an In<sub>0.8125</sub>Ga<sub>0.1875</sub>As<sub>0.375</sub>P<sub>0.625</sub>/HgZnS (Hg fraction 0.5) heterostructure (substrate: InAs(001)) was studied in ML-HSE06 + spin-orbit coupling (remark: this method failed a lab check), where its electron barrier from the first layer into the second equals -0.24 eV.

Within ML-HSE06 + spin-orbit coupling, a ZnSTe (Te fraction 0.5625)/Al<sub>0.5</sub>Ga<sub>0.5</sub>As<sub>0.6875</sub>Sb<sub>0.3125</sub> heterostructure (substrate: GaAs(001)) (remark: this method failed a lab check) is found to have an electron barrier from the first layer into the second of -0.06 eV.

Within ML-HSE06 + spin-orbit coupling, an AlGaP (Al fraction 0.8125)/In<sub>0.1875</sub>Al<sub>0.25</sub>Ga<sub>0.5625</sub>P heterostructure (substrate: In<sub>0.25</sub>Al<sub>0.75</sub>Sb(001)) (remark: this method failed a lab check) is found to have an electron barrier from the first layer into the second of 0.09 eV.

a MgSe/InAsP (P fraction 0.1875) heterostructure (substrate: In<sub>0.4375</sub>Al<sub>0.5625</sub>As(001)) was studied in ML-HSE06 + spin-orbit coupling (remark: this method failed a lab check), where its electron barrier from the first layer into the second equals -1.10 eV.

Within ML-HSE06 + spin-orbit coupling, an InAsP (P fraction 0.5)/AlSb heterostructure (substrate: In<sub>0.3125</sub>Ga<sub>0.6875</sub>Sb(110)) (remark: this method failed a lab check) is found to have an electron barrier from the first layer into the second of 1.51 eV.

Al0.0625Ga0.9375As0.5625Sb0.4375/Cd0.75Mg0.25S on InP(110) was studied in ML-HSE06 + spin-orbit coupling (remark: this method failed a lab check), where its electron barrier from the first layer into the second equals -0.25 eV.

an In<sub>0.125</sub>Al<sub>0.875</sub>As<sub>0.375</sub>P<sub>0.625</sub>/Zn<sub>0.1875</sub>Mg<sub>0.8125</sub>S<sub>0.5625</sub>Te<sub>0.4375</sub> heterostructure (substrate: GaAs(001)) was studied in ML-HSE06 + spin-orbit coupling (remark: this method failed a lab check), where its electron barrier from the first layer into the second equals 0.43 eV.

an In<sub>0.3125</sub>Ga<sub>0.6875</sub>As<sub>0.125</sub>Sb<sub>0.875</sub>/In<sub>0.25</sub>Al<sub>0.1875</sub>Ga<sub>0.5625</sub>Sb heterostructure (substrate: GaSb(110)) was studied in ML-HSE06 + spin-orbit coupling (remark: this method failed a lab check), where its electron barrier from the first layer into the second equals 0.37 eV.

Within ML-HSE06 + spin-orbit coupling, an AlGaP (Al fraction 0.5625)/MgSTe (Te fraction 0.125) heterostructure (substrate: GaP(001)) (remark: this method failed a lab check) is found to have an electron barrier from the first layer into the second of 0.17 eV.

a SiSn (Sn fraction 0.09375)/SiGe (Ge fraction 0.21875) heterostructure (substrate: Si<sub>0.28125</sub>Ge<sub>0.71875</sub>(001)) was studied in ML-HSE06 + spin-orbit coupling (remark: this method failed a lab check), where its electron barrier from the first layer into the second equals -0.04 eV.

Si0.6875Ge0.3125/Si0.625Ge0.375 on Si0.875Ge0.125(001) was studied in ML-HSE06 + spin-orbit coupling (remark: this method failed a lab check), where its electron barrier from the first layer into the second equals 0.03 eV.

GaP0.375Sb0.625/Si0.5Ge0.5 on In0.125Ga0.875As(110) was studied in ML-HSE06 + spin-orbit coupling (remark: this method failed a lab check), where its electron barrier from the first layer into the second equals -0.24 eV.

a ZnCdTe (Zn fraction 0.0625)/CdMgTe (Cd fraction 0.5) heterostructure (substrate: CdTe(001)) was studied in ML-HSE06 + spin-orbit coupling (remark: this method failed a lab check), where its electron barrier from the first layer into the second equals 0.46 eV.

Within ML-HSE06 + spin-orbit coupling, an InGaP (In fraction 0.1875)/AlP heterostructure (substrate: AlP(001)) (remark: this method failed a lab check) is found to have an electron barrier from the first layer into the second of -0.56 eV.

GaAs/GaP0.6875Sb0.3125 on GaAs0.375P0.625(110) was studied in ML-HSE06 + spin-orbit coupling (remark: this method failed a lab check), where its electron barrier from the first layer into the second equals -0.04 eV.

Within ML-HSE06 + spin-orbit coupling, an In<sub>0.75</sub>Ga<sub>0.25</sub>As<sub>0.5625</sub>P<sub>0.4375</sub>/GaAs heterostructure (substrate: InP(001)) (remark: this method failed a lab check) is found to have an electron barrier from the first layer into the second of 0.12 eV.

an Al<sub>0.5</sub>Ga<sub>0.5</sub>As<sub>0.0625</sub>Sb<sub>0.9375</sub>/AlGaSb (Al fraction 0.5) heterostructure (substrate: InP(001)) was studied in ML-HSE06 + spin-orbit coupling (remark: this method failed a lab check), where its electron barrier from the first layer into the second equals -0.06 eV.

Within ML-HSE06 + spin-orbit coupling, an InGaAs (In fraction 0.1875)/In<sub>0.8125</sub>Al<sub>0.0625</sub>Ga<sub>0.125</sub>P heterostructure (substrate: InP(001)) (remark: this method failed a lab check) is found to have an electron barrier from the first layer into the second of 0.32 eV.

an In<sub>0.4375</sub>Al<sub>0.3125</sub>Ga<sub>0.25</sub>Sb/InAs heterostructure (substrate: InP(001)) was studied in ML-HSE06 + spin-orbit coupling (remark: this method failed a lab check), where its electron barrier from the first layer into the second equals -0.96 eV.

Within ML-HSE06 + spin-orbit coupling, an Al<sub>0.1875</sub>Ga<sub>0.8125</sub>As<sub>0.375</sub>Sb<sub>0.625</sub>/In<sub>0.8125</sub>Ga<sub>0.1875</sub>As<sub>0.4375</sub>Sb<sub>0.5625</sub> heterostructure (substrate: InAs(001)) (remark: this method failed a lab check) is found to have an electron barrier from the first layer into the second of -0.38 eV.

Within ML-HSE06 + spin-orbit coupling, a GaAs/GaP heterostructure (substrate: InP(110)) (remark: this method failed a lab check) is found to have an electron barrier from the first layer into the second of 0.21 eV.

an InAs/In<sub>0.125</sub>Ga<sub>0.875</sub>As<sub>0.125</sub>Sb<sub>0.875</sub> heterostructure (substrate: InP(110)) was studied in ML-HSE06 + spin-orbit coupling (remark: this method failed a lab check), where its electron barrier from the first layer into the second equals 0.71 eV.

Within ML-HSE06 + spin-orbit coupling, Al0.125Ga0.875N/In0.125Ga0.875N on Al0.1875Ga0.8125N(0001) (remark: this method failed a lab check) is found to have an electron barrier from the first layer into the second of -0.51 eV.

a ZnCdTe (Zn fraction 0.625)/GaAs heterostructure (substrate: In<sub>0.1875</sub>Al<sub>0.8125</sub>Sb(001)) was studied in ML-HSE06 + spin-orbit coupling (remark: this method failed a lab check), where its electron barrier from the first layer into the second equals -1.13 eV.